| Compound | Functional | Remark | Result |
|---|---|---|---|
| ZnₓCd₁₋ₓS (x = 0.5625)–ZnSe heterointerface, pseudomorphic on Zn₀.₃₇₅Mg₀.₆₂₅S(001) | ML-HSE06 with spin–orbit coupling | this method failed a lab check | valence band lineup (Zn₀.₅₆₂₅Cd₀.₄₃₇₅S measured from ZnSe) -0.72 eV |
| AlAs₁₋ₓSbₓ (x = 0.625)–InₓGa₁₋ₓSb (x = 0.125) heterointerface, pseudomorphic on GaSb(001) | ML-HSE06 with spin–orbit coupling | this method failed a lab check | valence band lineup (AlAs₀.₃₇₅Sb₀.₆₂₅ measured from In₀.₁₂₅Ga₀.₈₇₅Sb) -0.60 eV |
| AlAs₁₋ₓSbₓ (x = 0.9375)–Cd₀.₄₃₇₅Mg₀.₅₆₂₅Se₀.₇₅Te₀.₂₅ heterointerface, pseudomorphic on In₀.₇₅Al₀.₂₅As(001) | ML-HSE06 with spin–orbit coupling | this method failed a lab check | valence band lineup (AlAs₀.₀₆₂₅Sb₀.₉₃₇₅ measured from Cd₀.₄₃₇₅Mg₀.₅₆₂₅Se₀.₇₅Te₀.₂₅) 1.31 eV |
| In₀.₆₂₅Al₀.₀₆₂₅Ga₀.₃₁₂₅P–AlₓGa₁₋ₓP (x = 0.6875) heterointerface, pseudomorphic on GaAs(001) | ML-HSE06 with spin–orbit coupling | this method failed a lab check | valence band lineup (In₀.₆₂₅Al₀.₀₆₂₅Ga₀.₃₁₂₅P measured from Al₀.₆₈₇₅Ga₀.₃₁₂₅P) 0.23 eV |
| InAs₁₋ₓPₓ (x = 0.375)–GaAs₁₋ₓSbₓ (x = 0.625) heterointerface, pseudomorphic on In₀.₂₅Al₀.₇₅As(001) | ML-HSE06 with spin–orbit coupling | this method failed a lab check | valence band lineup (InAs₀.₆₂₅P₀.₃₇₅ measured from GaAs₀.₃₇₅Sb₀.₆₂₅) -0.60 eV |
| Cd0.75Mg0.25S/In0.25Al0.75As0.875P0.125 on In0.625Al0.375P(110) | ML-HSE06 with spin–orbit coupling | this method failed a lab check | valence band lineup (Cd₀.₇₅Mg₀.₂₅S measured from In₀.₂₅Al₀.₇₅As₀.₈₇₅P₀.₁₂₅) -1.31 eV |
| AlₓGa₁₋ₓSb (x = 0.8125)–In₀.₈₁₂₅Al₀.₁₈₇₅As₀.₇₅Sb₀.₂₅ heterointerface, pseudomorphic on GaSb(110) | ML-HSE06 with spin–orbit coupling | this method failed a lab check | valence band lineup (Al₀.₈₁₂₅Ga₀.₁₈₇₅Sb measured from In₀.₈₁₂₅Al₀.₁₈₇₅As₀.₇₅Sb₀.₂₅) 0.16 eV |
| In₀.₁₂₅Ga₀.₈₇₅As₀.₈₁₂₅P₀.₁₈₇₅–AlAs₁₋ₓPₓ (x = 0.0625) heterointerface, pseudomorphic on GaAs(110) | ML-HSE06 with spin–orbit coupling | this method failed a lab check | valence band lineup (In₀.₁₂₅Ga₀.₈₇₅As₀.₈₁₂₅P₀.₁₈₇₅ measured from AlAs₀.₉₃₇₅P₀.₀₆₂₅) 0.56 eV |
| HgₓMg₁₋ₓSe (x = 0.3125)–Hg₀.₂₅Cd₀.₇₅S₀.₁₂₅Se₀.₈₇₅ heterointerface, pseudomorphic on AlAs₀.₃₇₅Sb₀.₆₂₅(001) | ML-HSE06 with spin–orbit coupling | this method failed a lab check | valence band lineup (Hg₀.₃₁₂₅Mg₀.₆₈₇₅Se measured from Hg₀.₂₅Cd₀.₇₅S₀.₁₂₅Se₀.₈₇₅) -0.37 eV |
| InₓAl₁₋ₓAs (x = 0.4375)–Cd₀.₈₁₂₅Mg₀.₁₈₇₅S₀.₈₇₅Te₀.₁₂₅ heterointerface, pseudomorphic on AlAs₀.₅₆₂₅Sb₀.₄₃₇₅(110) | ML-HSE06 with spin–orbit coupling | this method failed a lab check | valence band lineup (In₀.₄₃₇₅Al₀.₅₆₂₅As measured from Cd₀.₈₁₂₅Mg₀.₁₈₇₅S₀.₈₇₅Te₀.₁₂₅) 0.86 eV |
| GaP–AlₓGa₁₋ₓAs (x = 0.125) heterointerface, pseudomorphic on GaAs(001) | ML-HSE06 with spin–orbit coupling | this method failed a lab check | valence band lineup (GaP measured from Al₀.₁₂₅Ga₀.₈₇₅As) -0.21 eV |
| ZnS–InₓGa₁₋ₓP (x = 0.6875) heterointerface, pseudomorphic on GaAs(001) | ML-HSE06 with spin–orbit coupling | this method failed a lab check | valence band lineup (ZnS measured from In₀.₆₈₇₅Ga₀.₃₁₂₅P) -0.92 eV |
| ZnₓCd₁₋ₓSe (x = 0.5625)–Al₀.₄₃₇₅Ga₀.₅₆₂₅As₀.₄₃₇₅Sb₀.₅₆₂₅ heterointerface, pseudomorphic on InAs(001) | ML-HSE06 with spin–orbit coupling | this method failed a lab check | valence band lineup (Zn₀.₅₆₂₅Cd₀.₄₃₇₅Se measured from Al₀.₄₃₇₅Ga₀.₅₆₂₅As₀.₄₃₇₅Sb₀.₅₆₂₅) -1.03 eV |
| In₀.₃₁₂₅Al₀.₁₂₅Ga₀.₅₆₂₅P₀.₄₃₇₅Sb₀.₅₆₂₅–Al₀.₇₅Ga₀.₂₅As₀.₉₃₇₅P₀.₀₆₂₅ heterointerface, pseudomorphic on InP(001) | ML-HSE06 with spin–orbit coupling | this method failed a lab check | valence band lineup (In₀.₃₁₂₅Al₀.₁₂₅Ga₀.₅₆₂₅P₀.₄₃₇₅Sb₀.₅₆₂₅ measured from Al₀.₇₅Ga₀.₂₅As₀.₉₃₇₅P₀.₀₆₂₅) 0.61 eV |
| Al0.3125Ga0.6875As/In0.375Ga0.625P on GaAs0.375P0.625(110) | ML-HSE06 with spin–orbit coupling | this method failed a lab check | valence band lineup (Al₀.₃₁₂₅Ga₀.₆₈₇₅As measured from In₀.₃₇₅Ga₀.₆₂₅P) 0.35 eV |
| InₓGa₁₋ₓAs (x = 0.6875)–ZnSe heterointerface, pseudomorphic on MgS₀.₁₈₇₅Se₀.₈₁₂₅(001) | ML-HSE06 with spin–orbit coupling | this method failed a lab check | valence band lineup (In₀.₆₈₇₅Ga₀.₃₁₂₅As measured from ZnSe) 0.82 eV |
| Al0.8125Ga0.1875As/AlP0.875Sb0.125 on Si0.25Ge0.75(001) | ML-HSE06 with spin–orbit coupling | this method failed a lab check | valence band lineup (Al₀.₈₁₂₅Ga₀.₁₈₇₅As measured from AlP₀.₈₇₅Sb₀.₁₂₅) 0.12 eV |
| GaAs₁₋ₓSbₓ (x = 0.875)–In₀.₃₇₅Al₀.₆₂₅As₀.₅₆₂₅Sb₀.₄₃₇₅ heterointerface, pseudomorphic on Al₀.₆₂₅Ga₀.₃₇₅As(001) | ML-HSE06 with spin–orbit coupling | this method failed a lab check | valence band lineup (GaAs₀.₁₂₅Sb₀.₈₇₅ measured from In₀.₃₇₅Al₀.₆₂₅As₀.₅₆₂₅Sb₀.₄₃₇₅) 0.60 eV |
| GaAs0.4375Sb0.5625/GaAs0.625Sb0.375 on GaAs(110) | ML-HSE06 with spin–orbit coupling | this method failed a lab check | valence band lineup (GaAs₀.₄₃₇₅Sb₀.₅₆₂₅ measured from GaAs₀.₆₂₅Sb₀.₃₇₅) 0.17 eV |
| In₀.₈₁₂₅Al₀.₁₈₇₅As₀.₃₇₅P₀.₆₂₅–InₓAl₁₋ₓP (x = 0.5625) heterointerface, pseudomorphic on InP(001) | ML-HSE06 with spin–orbit coupling | this method failed a lab check | valence band lineup (In₀.₈₁₂₅Al₀.₁₈₇₅As₀.₃₇₅P₀.₆₂₅ measured from In₀.₅₆₂₅Al₀.₄₃₇₅P) 0.18 eV |
| Zn0.9375Mg0.0625Se/Al0.1875Ga0.8125As0.25P0.75 on GaAs0.5Sb0.5(001) | ML-HSE06 with spin–orbit coupling | this method failed a lab check | valence band lineup (Zn₀.₉₃₇₅Mg₀.₀₆₂₅Se measured from Al₀.₁₈₇₅Ga₀.₈₁₂₅As₀.₂₅P₀.₇₅) -0.69 eV |
| Si₀.₇₁₈₇₅Ge₀.₁₈₇₅Sn₀.₀₉₃₇₅–In₀.₀₆₂₅Al₀.₁₈₇₅Ga₀.₇₅As₀.₇₅P₀.₂₅ heterointerface, pseudomorphic on Si₀.₇₁₈₇₅Ge₀.₂₈₁₂₅(001) | ML-HSE06 with spin–orbit coupling | this method failed a lab check | valence band lineup (Si₀.₇₁₈₇₅Ge₀.₁₈₇₅Sn₀.₀₉₃₇₅ measured from In₀.₀₆₂₅Al₀.₁₈₇₅Ga₀.₇₅As₀.₇₅P₀.₂₅) 0.26 eV |
| In0.5625Ga0.4375As/MgS0.5Se0.25Te0.25 on InP(001) | ML-HSE06 with spin–orbit coupling | this method failed a lab check | valence band lineup (In₀.₅₆₂₅Ga₀.₄₃₇₅As measured from MgS₀.₅Se₀.₂₅Te₀.₂₅) 1.21 eV |
| AlₓGa₁₋ₓAs (x = 0.875)–AlₓGa₁₋ₓAs (x = 0.9375) heterointerface, pseudomorphic on GaAs(001) | ML-HSE06 with spin–orbit coupling | this method failed a lab check | valence band lineup (Al₀.₈₇₅Ga₀.₁₂₅As measured from Al₀.₉₃₇₅Ga₀.₀₆₂₅As) 0.04 eV |
| ZnₓCd₁₋ₓSe (x = 0.5625)–AlSb heterointerface, pseudomorphic on InAs(001) | ML-HSE06 with spin–orbit coupling | this method failed a lab check | valence band lineup (Zn₀.₅₆₂₅Cd₀.₄₃₇₅Se measured from AlSb) -1.05 eV |
| GaAs–GaAs₁₋ₓPₓ (x = 0.9375) heterointerface, pseudomorphic on Al₀.₁₈₇₅Ga₀.₈₁₂₅P(001) | ML-HSE06 with spin–orbit coupling | this method failed a lab check | valence band lineup (GaAs measured from GaAs₀.₀₆₂₅P₀.₉₃₇₅) 0.67 eV |
| In0.125Ga0.875P/Al0.875Ga0.125As on GaAs0.625P0.375(110) | ML-HSE06 with spin–orbit coupling | this method failed a lab check | valence band lineup (In₀.₁₂₅Ga₀.₈₇₅P measured from Al₀.₈₇₅Ga₀.₁₂₅As) -0.04 eV |
| InₓGa₁₋ₓP (x = 0.5)–GaAs₁₋ₓPₓ (x = 0.5) heterointerface, pseudomorphic on GaAs(001) | ML-HSE06 with spin–orbit coupling | this method failed a lab check | valence band lineup (In₀.₅Ga₀.₅P measured from GaAs₀.₅P₀.₅) -0.31 eV |
| In0.5625Al0.1875Ga0.25As/GaP0.375Sb0.625 on InAs(001) | ML-HSE06 with spin–orbit coupling | this method failed a lab check | valence band lineup (In₀.₅₆₂₅Al₀.₁₈₇₅Ga₀.₂₅As measured from GaP₀.₃₇₅Sb₀.₆₂₅) -0.43 eV |
| GaAs–AlₓGa₁₋ₓAs (x = 0.25) heterointerface, pseudomorphic on In₀.₂₅Ga₀.₇₅As(001) | ML-HSE06 with spin–orbit coupling | this method failed a lab check | valence band lineup (GaAs measured from Al₀.₂₅Ga₀.₇₅As) 0.14 eV |
| Si₁₋ₓGeₓ (x = 0.875)–ZnSe₁₋ₓTeₓ (x = 0.0625) heterointerface, pseudomorphic on GaAs(001) | ML-HSE06 with spin–orbit coupling | this method failed a lab check | valence band lineup (Si₀.₁₂₅Ge₀.₈₇₅ measured from ZnSe₀.₉₃₇₅Te₀.₀₆₂₅) 1.28 eV |
| AlₓGa₁₋ₓAs (x = 0.125)–InₓAl₁₋ₓAs (x = 0.25) heterointerface, pseudomorphic on Zn₀.₅Mg₀.₅Te(110) | ML-HSE06 with spin–orbit coupling | this method failed a lab check | valence band lineup (Al₀.₁₂₅Ga₀.₈₇₅As measured from In₀.₂₅Al₀.₇₅As) 0.36 eV |